{"formula": "AlₓGa₁₋ₓSb (x = 0.6875)/InP heterojunction on a (001) AlSb substrate", "xc": "ML-HSE06 with spin–orbit coupling", "remark": "this method failed a lab check", "conduction-band edge of the second layer above that of the first layer [eV]": -0.99}
{"formula": "β-AlₓIn₁₋ₓGaO₃ (x = 0.75)/β-Al₁.₂₅In₀.₂₅Ga₀.₅O₃ heterojunction on a (2̄01) β-Al₀.₇₅Ga₁.₂₅O₃ substrate", "xc": "an ML model of a dielectric-dependent hybrid with spin–orbit coupling", "remark": "this method failed a lab check", "valence-band edge of the first layer above that of the second layer [eV]": 0.18}
{"formula": "double-layer ThLaTe₆", "xc": "ML-r2SCAN+rVV10", "remark": "this method failed a lab check", "ideal work of separation [J/m^2]": 0.364}
{"formula": "trigonal NaScSe₂", "sg": "#156", "xc": "ML-r2SCAN+rVV10", "mh* [m_0]": 0.72}
{"formula": "orthorhombic Ga₃LaNi", "sg": "#62", "case": "Ga diffusion via vacancies, path: the easiest", "xc": "ML-r2SCAN on a learned potential's paths", "migration barrier [eV]": 0.63}
{"formula": "monoclinic EuMg₃Mo₄O₁₆", "sg": "#9", "xc": "ML-r2SCAN", "optical dielectric constant": 4.47}
{"formula": "K3AlBi2", "sg": "P-1", "xc": "ML-HSE06", "estimated Eg [eV]": 0.52}
{"formula": "(201)-oriented monoclinic BBaBiO₄ surface", "sg": "#12", "xc": "ML-r2SCAN", "E_vac − E_VBM [eV]": 5.34}
{"formula": "orthorhombic IrSi₂Y₃", "sg": "#62", "xc": "ML-r2SCAN", "estimated Eg [eV]": 0.00}
{"formula": "Re₃B/Si(111) interface", "xc": "ML-r2SCAN", "areal energy density of the interface [J/m^2]": 1.30}
{"formula": "CaMoO4", "sg": "I41/a", "case": "interstitial H", "xc": "ML-DD-RSH-CAM", "remark": "further charges may be stable", "charge-state transition level (+/0) referenced to the VBM [eV]": 4.40}
{"formula": "monoclinic F₂ORu", "sg": "#4", "case": "temperature: 300 K", "xc": "ML-r2SCAN", "lattice contribution to thermal conductivity in the isotopically pure limit [W m-1 K-1]": 10.5}
{"formula": "BaB₂Se₆(001) on top of Cu₂SnTe₃(010)", "xc": "ML-r2SCAN+rVV10", "remark": "this method failed a lab check", "work of separation W_sep [J/m^2]": 0.22}
{"formula": "amorphous Zr₀.₄Hf₀.₃₃Ba₀.₂₇O₁.₄₄N₀.₂", "xc": "ML-r2SCAN+rVV10", "remark": "a learned potential made the glass", "modulus of elasticity [GPa]": 94}
{"formula": "In0.6875Al0.3125As/In0.3125Ga0.6875As0.9375Sb0.0625 on In0.875Al0.125As(001)", "xc": "ML-HSE06 with spin–orbit coupling", "remark": "this method failed a lab check", "valence-band edge of the first layer above that of the second layer [eV]": -0.36}
{"formula": "SnO2", "sg": "P42/mnm", "case": "S on O's site, in the growth that favours it most", "xc": "ML-r2SCAN with HSE06 band edges", "remark": "further charges may be stable", "defect formation energy with EF halfway between the VBM and CBM [eV]": 2.41}